Estimated by a model fitted to DFT

ML-HSE predicts that substitutional magnesium on the silicon site complexed with vanadium in an interstitial position in 4H-SiC has a binding energy Eb for Mg_Si^2- + vanadium_i^+ ⇌ (Mg_Si–vanadium_i)^- (energy cost of separating the pair) of 1.89 eV.

ML-HSE06 gives W occupying one Hf site and one Cu atom in an interstitial position side by side in monoclinic HfO2 a binding energy when E_F lies at the conduction band's bottom of 0.7 eV.

ML-estimated HSE06 predicts that Se substituting for O directly beside an extra N atom between lattice sites in α-quartz SiO2 has a complex binding energy, Se_O(+1) + N_i(+2) → Se_O–N_i(+3) of 0.09 eV.

ML-predicted HSE06 gives a single S atom replacing N adjacent to Ba occupying one Ga site in wurtzite GaN a binding energy (positive if they attract) (Ba_Ga(-1) + S_N(+1) → Ba_Ga–S_N(0)) of 0.52 eV.